compound & space group & method & remark & ω$_{max}$(Γ) [1/cm] \\
\hline
CuHgSBr & Pbam & ML-r2SCAN+rVV10 & without LO-TO splitting & 351 \\
SrCa$_{2}$MgGe$_{2}$ & R3 & ML-DFT-r2SCAN & without LO-TO splitting & 249 \\
CuV$_{2}$S$_{4}$ & Cm & ML-DFT-r2SCAN & without LO-TO splitting & 416 \\
Ta$_{4}$C$_{3}$ & R3m & ML-DFT-r2SCAN & without LO-TO splitting & 714 \\
Ca2Au3 & Cmcm & ML-DFT-r2SCAN & without LO-TO splitting & 193 \\
NbTi$_{2}$O$_{2}$(SO$_{4}$)$_{2}$ & R3 & ML-r2SCAN+U & without LO-TO splitting & 1027 \\
Nb$_{3}$S$_{4}$ & P6$_{3}$/m & ML-DFT-r2SCAN & without LO-TO splitting & 399 \\
Mn$_{3}$Al$_{8}$ZnS$_{8}$O$_{8}$ & C2/m & ML-r2SCAN+U & without LO-TO splitting & 781 \\